Properties predicted by machine learning for possibly hypothetical materials

ML-DFT-HSE06 run on MgCa4Se5 (P3m1, #156), Se vacancy defect (VSe) (remark: further charges may be stable) finished: transition level above valence band (0/-1) = 3.26 eV
ML-DFT-HSE06 run on Bi2SiS5 (P-1, #2), S vacancy defect (VS) (remark: further charges may be stable) finished: transition level above valence band (0/-1) = 1.93 eV
ML-r2SCAN with HSE06 band edges run on BaSr3O4 (Cmmm), Li on Sr's site (remark: further charges may be stable) finished: transition level above valence band (0/-1) = 0.71 eV
ML-r2SCAN with HSE06 band edges run on ScN (Fm-3m, #225), substitutional C on the N site (CN) (remark: further charges may be stable) finished: transition level above valence band (0/-1) = 0.35 eV
ML-DFT-HSE06 run on InAlTe3 (Cc, #9), substitutional Zn on the In site (ZnIn) (remark: further charges may be stable) finished: transition level above valence band (0/-1) = 0.09 eV
ML-DFT-HSE06 run on Zr3Sn2Se8 (C2/m, #12), substitutional N on the Se site (NSe) (remark: further charges may be stable) finished: transition level above valence band (0/-1) = 0.00 eV
ML-DFT-HSE06 run on C17H17ClO4Al (C2, #5), Cl vacancy defect (VCl) (remark: further charges may be stable) finished: transition level above valence band (0/-1) = 4.27 eV
ML-r2SCAN with HSE06 band edges run on Ba2VN3 (Cmc21), interstitial N (remark: further charges may be stable) finished: transition level above valence band (0/-1) = 1.53 eV